Task: estimate the ML-r2SCAN meta-GGA result for Ag6ZnSb2 in #189.
Answer: bulk over shear modulus 4.79

Q: What does ML-r2SCAN+rVV10 give for CdBe2Te3 in #9 (temp. 300 K)?
A: The frequency below which heat is carried (50%) is 31.9 cm-1.

Task: estimate the ML-r2SCAN meta-GGA result for CrMn2CoN in #123.
Answer: interband ε2 (0.5 eV) 30.3

Task: estimate the ML-r2SCAN meta-GGA result for a neutral vacancy on the Al sublattice (V_{Al}) in Zr3Pd3Al2 in #193.
Answer: change of the net moment by a vacancy 0.002 μB

Task: estimate the ML-r2SCAN meta-GGA result for As2O(TeO4)2 in #92.
Answer: zero point energy 72.0 meV/atom

Task: estimate the ML-r2SCAN meta-GGA result for RuAgSn in #129.
Answer: density 10.0 g/cm³

Task: estimate the ML-r2SCAN+rVV10 result for AgBi5S8 in #216.
Answer: universal anisotropy index 0.76

Q: What does ML-r2SCAN meta-GGA give for Ra2EuV2O8 in #166?
A: The distance to the next conduction band of its spin is 0.16 eV.